Surrogate-model predictions

Compound	Space group	System	Method	Remark	Result
cubic BN	-	P atom occupying a N site next to Si in place of one B atom	ML-HSE06	shallow levels aren't counted	(+1/-1) level measured from the valence band maximum 5.04 eV
anatase TiO2	-	Ga occupying one Ti site next to the Be_i defect	estimated HSE06	-	binding energy of the complex formed via Ga_Ti(-1) + Be_i(+2) → Ga_Ti–Be_i(+1) 0.42 eV
α-GaN	-	Sr_Ga-Ga_i complex	estimated HSE06	shallow levels aren't counted	transition level above valence band (+2/0) 2.92 eV
bixbyite Sc2O3	-	Hf_i [0]	surrogate HSE06	-	activation energy for migration 1.94 eV
zinc-blende InP	-	Ba on In's site next to C on P's site	ML-HSE06	-	binding energy at E_F = the conduction band's bottom -0.13 eV
SiGe, ordered as zinc blende (the real alloy is random)	-	nearest-neighbour configuration of the F interstitial and the In_Ge substitutional defect	ML-estimated HSE06	-	fixed-charge binding energy (q = 0) 0.57 eV
HfO2	P21/c	Br atom at an interstitial site carrying total charge +3, monoclinic	ML-predicted r2SCAN	-	activation energy for migration 2.39 eV
C	-	Ru(i)^+2, diamond-cubic	ML-r2SCAN	-	activation energy for migration 3.18 eV